Surrogate-model predictions

According to estimated HSE06, substitutional C on the Al site with a single Cr interstitial as its nearest neighbour in alpha-Al2O3 (R-3c) (remark: shallow levels aren't counted) has a thermodynamic +4/+3 level above the valence band of 1.09 eV.
According to ML-predicted HSE06, P on O's site next to Y on Si's site in α-quartz SiO2 (remark: shallow levels aren't counted) has a 0/-1 level, VBM-referenced of 4.54 eV.
According to ML-HSE06, a complex of C substituting for Si and S at a N site in β-Si3N4 (remark: shallow levels aren't counted) has a -1/-3 level, VBM-referenced of 4.89 eV.
At the ML-HSE06 level, a complex of phosphorus replacing a gallium atom and interstitial chlorine in hexagonal GaN (remark: shallow levels aren't counted) shows a E(+2/+1) − E_VBM of 1.54 eV.
According to estimated HSE06, Na substituting for Zn directly beside one Se atom in place of a host S atom in zinc-blende ZnS (remark: shallow levels aren't counted) has a transition level above valence band (+1/0) of 0.1 eV.
According to ML-HSE06, the nearest-neighbour configuration of Cd on the Hf sublattice and the Ca_Zr substitutional defect in HfZrO4 (Pc) (an ordered alloy) (remark: shallow levels aren't counted) has a +1/0 thermodynamic level (from VBM) of 0.48 eV.
At the ML-predicted HSE06 level, Se on O's site next to interstitial Be in rock-salt MgO (remark: shallow levels aren't counted) shows a +3/+2 charge-state transition energy above the VBM of 0.24 eV.
At the surrogate HSE06 level, the N_O-V_Hf pair in monoclinic HfO2 (remark: shallow levels aren't counted) shows a location of ε(+1/-2) above the valence band edge of 2.68 eV.
According to ML-estimated HSE06, the first-neighbour pair formed by a single Cl atom replacing O and one W atom in place of a host Cu atom in Cu2O (Pn-3m) (remark: shallow levels aren't counted) has a transition level for +2/0 relative to the VBM of 0.46 eV.
At the estimated HSE06 level, interstitial O beside an extra, interstitial Co atom in litharge-type SnO (remark: shallow levels aren't counted) shows a (+2/0) level measured from the valence band maximum of 0.12 eV.
At the surrogate HSE06 level, a complex of Ga in place of one La atom and a Se atom occupying an O site in A-type La2O3 (remark: shallow levels aren't counted) shows an energy of the +2/0 transition above the valence band top of 1.74 eV.
At the estimated HSE06 level, Ba in place of one In atom paired with a Li atom occupying a Zn site in InGaZnO4 (P2/m) (an ordered alloy) (remark: shallow levels aren't counted) shows a +1/0 thermodynamic level (from VBM) of 0.45 eV.
According to estimated HSE06, La substituting for Si paired with Sn substituting for Si in diamond cubic Si (remark: shallow levels aren't counted) has a ε(0/-1) above the valence band maximum of 0.91 eV.
At the surrogate HSE06 level, Re substituting for B next to W replacing a B atom in cubic BAs (F-43m) (remark: shallow levels aren't counted) shows a transition level above valence band (0/-1) of 1.83 eV.
At the ML-HSE06 level, Al in place of one In atom paired with Ca replacing an In atom in bixbyite In2O3 (remark: shallow levels aren't counted) shows a transition level above valence band (+1/0) of 0.5 eV.
At the estimated HSE06 level, O occupying one S site in the first coordination shell of Na at a site normally held by Mo in bulk 2H-MoS2 (remark: shallow levels aren't counted) shows a thermodynamic charge transition level (-2/-3) from the valence band of 1.06 eV.
According to surrogate HSE06, one K atom in place of a host Sc atom next to F occupying one O site in cubic Sc2O3 (Ia-3) (remark: shallow levels aren't counted) has a transition level for +2/+1 relative to the VBM of 0.37 eV.
According to ML-estimated HSE06, Si on Ga's site next to Zr on Ga's site in zinc-blende GaAs (F-43m) (remark: shallow levels aren't counted) has a +2/0 level, VBM-referenced of 1.33 eV.
At the ML-HSE06 level, a complex of N at an interstitial site and the Sb-on-Ge substitution at nearest-neighbour separation in diamond-cubic Ge (remark: shallow levels aren't counted) shows a E(+1/0) − E_VBM of 0.19 eV.
According to ML-estimated HSE06, the Ga_O-W_La pair in rhombohedral LaAlO3 (remark: shallow levels aren't counted) has a -1/-2 ionization level above the VBM of 4.3 eV.
At the ML-predicted HSE06 level, Be at an interstitial site directly beside the As-on-C substitution in diamond (remark: shallow levels aren't counted) shows a (+2/+1) level measured from the valence band maximum of 2.03 eV.
According to ML-predicted HSE06, substitutional C on the Y sublattice next to K in place of one Y atom in cubic Y2O3 (Ia-3) (remark: shallow levels aren't counted) has a thermodynamic -1/-3 level above the valence band of 4.62 eV.
According to surrogate HSE06, an extra, interstitial Be atom next to a N atom at an interstitial site in rutile SnO2 (remark: shallow levels aren't counted) has a position of the +4/+3 level above the VBM of 0.43 eV.
According to ML-HSE06, a P_Ge substitution next to interstitial Be in alpha-quartz GeO2 (P3121) (remark: shallow levels aren't counted) has a thermodynamic +1/-1 level above the valence band of 5.45 eV.